Machine-learning estimates for possibly hypothetical materials (not simulated directly).

compound & symmetry & theory & compression modulus [GPa] \\
\hline
Nd8Th5Tc3O28 & R-3m & ML-r²SCAN+U & 169 \\